{"formula": "amorphous As₂S₉₅Sb₃", "xc": "an ML model of a learned potential", "density [g/cm3]": 2.2}
{"formula": "amorphous As50Se50", "xc": "an ML model of a learned potential", "density [g/cm3]": 4.3}